# Surrogate-model predictions for possibly hypothetical materials (not calculations)

We ran ML-r2SCAN+U on BaO9V4 (P4/n, tetragonal) (at 300 K) and found that its thermal diffusivity of the lattice is 2.0 mm²/s.

We ran ML-r²SCAN on Cs4CuNa2O8Si2 (P4_2/mnm, tetragonal) (at 300 K) and found that its thermal diffusivity of the lattice is 0.7 mm²/s.

When BiSbSe3 (P2_1/m, monoclinic) (at 300 K) is calculated with ML-r2SCAN+rVV10, the thermal diffusivity of the lattice is 0.8 mm²/s.

We ran ML-r²SCAN on NaO8Ta3 (Ibam, orthorhombic) (at 300 K) and found that its thermal diffusivity of the lattice is 1.1 mm²/s.

When Cl6InV (R-3, rhombohedral) (at 300 K) is calculated with ML-r2SCAN+U, the thermal diffusivity of the lattice is 1.4 mm²/s.

We ran ML-r²SCAN on Be2Cd6Si3GeS16 (P21/m) (at 300 K) and found that its thermal diffusivity of the lattice is 1.0 mm²/s.

We ran ML-r²SCAN on O8P2Zn3 (Pbcn, orthorhombic) (at 300 K) and found that its thermal diffusivity of the lattice is 0.7 mm²/s.

When Li4Al3Ge3O12Br (P-43n) (at 300 K) is calculated with ML-r²SCAN, the thermal diffusivity of the lattice is 3.4 mm²/s.